Estimates for ideal, clean interfaces

1. RhSi(111) (P213)/CuAu3(111) (Pm-3m) interface: ML-predicted r2SCAN+rVV10 work of separation 2.69 J/m²
2. Pd3Sn(100) (Pm-3m)/YbSi2(11-20) (P6/mmm) interface: ML-predicted r2SCAN+rVV10 work of separation 3.35 J/m²
3. Zr3Te(110) (I-4)/GaAs(110) (F-43m) interface: ML-predicted r2SCAN+rVV10 (remark: this method failed a lab check: work of separation) work of separation 3.26 J/m²
4. YNiBi(100) (F-43m)/Li3Sb(100) (Fm-3m) interface: ML-predicted r2SCAN+rVV10 work of separation 1.63 J/m²
5. Pnnm PtGe2(101) on P4/nmm BiOI(001): ML-predicted r2SCAN+rVV10 (remark: this method failed a lab check: work of separation) work of separation 0.38 J/m²
6. Pt(100) (Fm-3m)/ZrSiSe(001) (P4/nmm) interface: ML-predicted r2SCAN+rVV10 work of separation 1.69 J/m²
7. Im-3m Fe(111) on Cmc21 Al4CO4(110): ML-predicted r2SCAN+rVV10 (remark: this method failed a lab check: work of separation) work of separation 1.33 J/m²
8. WO3(001) (P4/nmm)/Cu3TaTe4(100) (P-43m) interface: ML-predicted r2SCAN+rVV10 work of separation 0.42 J/m²
9. Fd-3m ScNi2(110) on P3121 GaPO4(10-12): ML-predicted r2SCAN+rVV10 (remark: this method failed a lab check: work of separation) work of separation 2.65 J/m²
10. Pt2Si(101) (I4/mmm)/ThP(100) (Fm-3m) interface: ML-predicted r2SCAN+rVV10 work of separation 2.29 J/m²
11. Co(111) (Fm-3m)/Ag3Sn(001) (Pmmn) interface: ML-predicted r2SCAN+rVV10 work of separation 2.47 J/m²
12. LaSn3(100) (Pm-3m)/HfTe2(0001) (P-3m1) interface: ML-predicted r2SCAN+rVV10 work of separation 0.93 J/m²
13. Sc2C(01-11) (P-3m1)/SrMoO4(101) (I41/a) interface: ML-predicted r2SCAN+rVV10 (remark: this method failed a lab check: work of separation) work of separation 1.48 J/m²
14. Fm-3m Co(110) on Pm-3m RuAl(110): ML-predicted r2SCAN+rVV10 work of separation 4.26 J/m²
15. Mo(110) (Im-3m)/LaGaO3(100) (Pnma) interface: ML-predicted r2SCAN+rVV10 (remark: this method failed a lab check: work of separation) work of separation 2.47 J/m²
16. HoHg(110) (Pm-3m)/InGaSb2(100) (P-4m2) [zincblende (110)] interface: ML-predicted r2SCAN+rVV10 (remark: this method failed a lab check: work of separation) work of separation 1.63 J/m²
17. Imma BaAg2(112) on Fm-3m Pb(110): ML-predicted r2SCAN+rVV10 work of separation 1.26 J/m²
18. TiGa3(001) (I4/mmm)/LaCuOSe(102) (P4/nmm) interface: ML-predicted r2SCAN+rVV10 (remark: this method failed a lab check: work of separation) work of separation 1.43 J/m²
19. ZnSnAs2(100) (I-42d)/CaHI(001) (P4/nmm) interface: ML-predicted r2SCAN+rVV10 work of separation 0.22 J/m²
20. C(110) (Fd-3m)/RbNdSe2(10-14) (R-3m) interface: ML-predicted r2SCAN+rVV10 work of separation 0.82 J/m²
21. BaTiF6(10-10) (R-3m)/SiO2(001) (P41212) interface: ML-predicted r2SCAN+rVV10 work of separation 1.6 J/m²
22. TiGa3(001) (I4/mmm)/Co(100) (Fm-3m) interface: ML-predicted r2SCAN+rVV10 work of separation 3.95 J/m²
23. MoP(0001) (P-6m2)/NbIr3(111) (Pm-3m) interface: ML-predicted r2SCAN+rVV10 work of separation 5.5 J/m²
24. Nb5N6(0001) (P63/mcm)/Bi2Te3(0001) (R-3m) interface: ML-predicted r2SCAN+rVV10 (remark: this method failed a lab check: work of separation) work of separation 1.46 J/m²
25. KCuO2(010) (Cmcm)/GaN(10-10) (P63mc) interface: ML-predicted r2SCAN+rVV10 work of separation 0.47 J/m²
26. YRh2(100) (Fd-3m)/CrSb(10-10) (P63/mmc) interface: ML-predicted r2SCAN+rVV10 work of separation 2.86 J/m²
27. FeNi3(111) (Pm-3m)/Rb2S(111) (Fm-3m) interface: ML-predicted r2SCAN+rVV10 (remark: this method failed a lab check: work of separation) work of separation 0.4 J/m²
28. Cu(001)/LiNbO3(11−20): ML-predicted r2SCAN+rVV10 (remark: this method failed a lab check: a work of adhesion's change between two substrates) work of separation 0.91 J/m²
29. Bi(01-12) (R-3m)/Pt5Se4(001) (P21/c) interface: ML-predicted r2SCAN+rVV10 work of separation 0.88 J/m²
30. P213 CoSi(110) on Fm-3m CsF(100): ML-predicted r2SCAN+rVV10 (remark: this method failed a lab check: work of separation) work of separation 0.61 J/m²
31. Nb3Au(110) (Pm-3n)/ZrSi(010) (Cmcm) interface: ML-predicted r2SCAN+rVV10 work of separation 3.85 J/m²
32. NbN(100) (Fm-3m)/HfB2(0001) (P6/mmm) interface: ML-predicted r2SCAN+rVV10 work of separation 3.73 J/m²